A fitted model's guesses for materials that may not exist:

Au4Ge2In3 (P-1) was studied in ML-r2SCAN, where its formation energy with spin-orbit coupling equals -0.09 eV/atom.
Within ML-r2SCAN, Na3UNb2Se6 (C2/m) is found to have a formation energy with spin-orbit coupling of -1.29 eV/atom.
Within ML-r2SCAN, KBa3VO6 (R-3c) is found to have a formation energy with spin-orbit coupling of -2.72 eV/atom.
GaNb3Te3 (P2_1/m) was studied in ML-r²SCAN+rVV10, where its formation energy with spin-orbit coupling equals -0.45 eV/atom.
Within ML-r²SCAN+rVV10, Eu5Cd2Sb5S (Cmcm) is found to have a formation energy with spin-orbit coupling of -1.23 eV/atom.
Hf4ZnC3 (P6_3/mmc) was studied in ML-r2SCAN, where its formation energy with spin-orbit coupling equals -0.86 eV/atom.
Within ML-r2SCAN, Ba2Au3InSn4 (P-4m2) is found to have a formation energy with spin-orbit coupling of -0.61 eV/atom.
FrKGe2P2 (P3m1) was studied in ML-r²SCAN+rVV10, where its formation energy with spin-orbit coupling equals -0.40 eV/atom.